{"compound": "Si₁₋ₓGeₓ (x = 0.65625)/Si₁₋ₓGeₓ (x = 0.21875) heterojunction, coherently strained to (110)-oriented Si₀.₇₅Ge₀.₂₅", "method": "ML-HSE06 + spin-orbit coupling", "estimated band gap E_g of the first layer [eV]": 0.73}